Surrogate-model predictions

With ML-r2SCAN+rVV10, we obtain for P-6m2 WC(10-11) on Fddd Ag2SO4(001) (remark: this method failed a lab check: work of separation) a work of separation of 2.2 J/m².

With ML-r2SCAN+rVV10, we obtain for hexagonal tantalum disilicide (10-10) grown on rhombohedral LiPb(10-11) a work of separation of 1.9 J/m².

Calculations on P6/mmm LaCu2(0001) on I4/mmm Pa(110) with ML-r2SCAN+rVV10 yield a work of separation of 3.3 J/m².

Calculations on D03 LaMg₃(110) grown on monoclinic HZO(001) [ferroelectric hafnia (100)] with ML-r2SCAN+rVV10 (remark: this method failed a lab check: work of separation) yield a work of separation of 1.5 J/m².

With ML-r2SCAN+rVV10, we obtain for hexagonal zinc(0001) grown on cubic cesium lead fluoride (100) (remark: this method failed a lab check: work of separation) a work of separation of 0.4 J/m².

Calculations on cubic AuZn(110) grown on rhombohedral BiAlO₃(11-20) with ML-r2SCAN+rVV10 (remark: this method failed a lab check: work of separation) yield a work of separation of 1.4 J/m².

With ML-r2SCAN+rVV10, we obtain for R-3m RbDyS2(0001) on Fm-3m ZrO2(111) a work of separation of 0.2 J/m².

Calculations on the rhenium(0001)/antifluorite-type sodium oxide (111) interface with ML-r2SCAN+rVV10 (remark: this method failed a lab check: a work of adhesion's change between two substrates) yield a work of separation of 0.6 J/m².

With ML-r2SCAN+rVV10, we obtain for tetragonal titanium hydride (101) grown on cubic cobalt monosilicide (111) a work of separation of 3.3 J/m².

With ML-r2SCAN+rVV10, we obtain for orthorhombic SrSn(111) grown on tetragonal zinc cyanamide (110) (remark: this method failed a lab check: work of separation) a work of separation of 0.7 J/m².

With ML-r2SCAN+rVV10, we obtain for tetragonal V₈N(100) grown on cubic strontium selenide (100) (remark: this method failed a lab check: work of separation) a work of separation of 1.5 J/m².

With ML-r2SCAN+rVV10, we obtain for R-3m PtCoO2(01-12) on P6/mmm TiB2(10-11) a work of separation of 2.9 J/m².